This document contains no calculations or measurements, only machine-learned estimates of what each named method would give. Some random noise has been added.

Within ML-HSE06 hybrid DFT, the association energy (positive = bound) for neutral defects for Au on N's site next to interstitial Mn in Si2N2O (Cmc21) comes to 3.3 eV.
Evaluating the trapping energy (energy released when the neutral cluster binds one more neutral interstitial) for the defect in diamond-cubic Ge (Fd-3m) made by adding a single Hf interstitial to a monovacancy with three Bi substituted in its first shell with ML-HSE06 hybrid DFT gives 1.4 eV.
With ML-r²SCAN+rVV10, the film-substrate work of separation (including relaxation, with the impurity remaining on the surface where it is more stable) for Au (001) on FeB-type TiSi (110) with 9.9e14 atoms/cm² of Zr between them (remark: this method has passed no lab check, and failed one on pairs that react) is about 3.67 J m⁻².
ML-r²SCAN+rVV10 | a layer of Cu (001) on a substrate of Sr-terminated cubic perovskite-type SrMoO₃ (001) with P at a dose of 1.0e15 cm^-2 sandwiched between them (remark: this method has passed no lab check, and failed one on pairs that react) | interfacial work of separation (both surfaces relaxed, impurity retained by the one that binds it more strongly) | 1.10 J m⁻²
At the ML-r²SCAN+rVV10 level, the relaxed interfacial work of separation for B-type pentoxide-type Ta₂O₅ (100) coated with Co (0001), with 3/4 ML of C at the boundary (remark: this method failed a lab check: a work of adhesion's change between two substrates) is 0.7 J m⁻².
Applied to Si on O's site next to interstitial Na in hexagonal La2O3 (P-3m1), ML-HSE06 hybrid DFT gives the pairing energy (positive means attraction) for neutral defects as 2.11 eV.
In this work, the interstitial-to-cluster binding energy for a monovacancy with one B substituted in its first shell in diamond cubic silicon with Hf at an interstitial site attached (remark: all defects neutral) at the ML-HSE06 hybrid DFT level is about 4.6 eV.
Next is the (Li_Si–S_Si) defect complex in zinc-blende Si₀.₅Ge₀.₅ (F-43m, ordered alloy structure), where ML-HSE06 hybrid DFT puts the Eb for neutral pair from neutral constituents (positive = bound) at 1.78 eV.
If you need the binding energy (positive if they attract) (between neutral defects) for a pair made of sodium on the germanium site and rhenium on the germanium site in zinc blende Si<sub>0.5</sub>Ge<sub>0.5</sub> (ordered alloy), ML-HSE06 hybrid DFT gives about 1.25 eV.
With ML-r2SCAN meta-GGA, the minimum segregation energy (interface minus semiconductor interior, at the most favourable site) for interstitial Fe located at the SiGe (001)/Be boundary (remark: an idealized interface) is -2.80 eV.
Here the binding energy (positive if they attract) (between neutral defects) for As on Ge's site next to Cd on Ge's site in diamond-cubic Ge (Fd-3m) is given by ML-HSE06 hybrid DFT as 1.8 eV.
In the case of the Cu interstitial at the plane of contact between VPd₃ and SiGe (001) (remark: an idealized interface), the segregation energy (final minus initial energy as the dopant leaves the semiconductor interior for the best interface site) from ML-r2SCAN meta-GGA is about -1.8 eV.
The ML-r2SCAN meta-GGA data give the segregation energy (energy change on moving the dopant from inside the semiconductor to its most stable interface site) for interstitial Na at the interface of Si (110) with an overlayer of LaGe (remark: an idealized interface) as -1.4 eV.
Applied to VGe₂ (CrSi2 type) on Ge (110) with N on a host lattice site at the interface (remark: an idealized interface), ML-r2SCAN meta-GGA gives the bulk-to-interface segregation energy as -2.4 eV.
For a system consisting of silicon-site selenium neighboring silicon-site copper in zinc-blende Si0.5Ge0.5 (ordered alloy structure), the ML-HSE06 hybrid DFT association energy (positive means attraction) for neutral pair from neutral constituents is 1.6 eV.
